Machine-learning estimates, not calculations

crystal & theory & work per unit area to separate the interface into two free surfaces [J/m²] \\
\hline
bcc Ra(100)/tetragonal FePt(100) interface & ML-r²SCAN+rVV10 & 2.57 \\